Approximate values: calculated results with some random noise added.

Using approximate DFT-r2SCAN, we find that the metastable double acceptor level (-1/-2) above Ev for C on O's site in HfZrO4 (Pc, an ordered alloy) is 2.04 eV.
The approximate DFT-r2SCAN result for the GB segregation energy at the energetically preferred site of silicon in titanium at 400 K is about -0.25 eV.
In approximate DFT-HSE06, the binding energy of the complex (energy cost of separating the pair) for (N_O–v_O)⁺² from N_O⁰ + v_O⁺² associated with N on O's site next to a vacancy of O in Si2N2O (Cmc21) is about -0.05 eV.
If approximate HSE06 with spin–orbit coupling is used for the AlGaN (Al fraction 0.4375)–InGaN (In fraction 0.125) heterointerface on a (0001) ZnO substrate (remark: this method failed a lab check: barrier for holes), the resulting valence band offset of Al0.4375Ga0.5625N with respect to In0.125Ga0.875N is -0.34 eV.
For reference, the approximate DFT-r2SCAN energy change on moving the impurity from bulk germanium to the interface for As_Ge or As_Si at the Ge/Si0.25Ge0.75(001) heterointerface (incorporated dose: 1.59x10^14 at/cm2) (remark: the alloy is an ordered stand-in) is -0.09 eV.
The electron Schottky barrier shift ΔφBn that approximate r2SCAN (Ansatz, unrelaxed, k points: 2) assigns to As substituting for Si in plane 3 (site 4, 4 Si neighbors) at the a-Ti0.50Si0.50/Si interface, sample 26 is about -0.33 eV.
For Cu as an interstitial at the interface of GaAs on Ge(001) (0.78×10¹⁴ per cm²) (remark: another sort of site lies lower), the energy of segregation to the interface from within GaAs at the approximate DFT-r2SCAN level of theory is about -0.33 eV.
With approximate DFT-r2SCAN, the energy change on moving the impurity from bulk germanium to the interface for substitutional Mg on the Ge site at the GaAs/Ge(110) interface (incorporated dose: 1.46x10^14 at/cm2) is about -0.4 eV.
In the approximate DFT-r2SCAN description of the hydrogen interstitial at the interface between InAs and the GaSb(001) substrate (incorporated dose: 1.33x10^14 at/cm2), the energy of segregation to the interface from within GaSb is about 0.0 eV.
Within the approximate DFT-r2SCAN approximation, the unrelaxed work of adhesion for Ta3Si on amorphous Al2O3 (remark: a learned potential made the glass) takes the value 1.8 J/m2.
With approximate r2SCAN with HSE06 band edges, the φBp for 6H-SiC(000-1) covered by Ni3Ge (remark: this method failed its lab check) is 1.98 eV.
In approximate r2SCAN+rVV10 with HSE06 band edges, the valence band offset of TiO2 with respect to Mg2NF associated with P42/mnm TiO2(100) on I41/amd Mg2NF(001) is -1.7 eV.
Evaluating the binding energy of the complex (energy cost of separating the pair) for (C_O–Fe_Ga)⁺⁶ from C_O⁺⁵ + Fe_Ga⁺¹ for C_O–Fe_Ga in beta-Ga2O3 (C2/m, No. 12) (remark: the host may rearrange around C_O–Fe_Ga(+6); C_O–Fe_Ga(+6) may not be converged; C_O(+5) may not be converged) with approximate DFT-HSE06 gives 1.8 eV.
If you need the φBn for Co(0001) on Al-ended LiAlO2(101) (γ-LiAlO2 structure), approximate r2SCAN+rVV10 with HSE06 band edges gives 3.63 eV.
Result for a Σ5 twist (100) grain boundary in Cu with its roomy atom taken out, approximate r2SCAN (VASP, on a learned potential's structure, mesh ang: 27) level, ΔE_seg per defect: -0.9 eV.
